Surrogate-model predictions

Formula	Space group	System	Method	Binding energy (positive if they attract) (between neutral defects) [eV]
monoclinic HfO$_2$	P2$_1$/c	$\mathrm{F_{i}}$–$\mathrm{P_{O}}$	estimated HSE06 hybrid DFT	3.09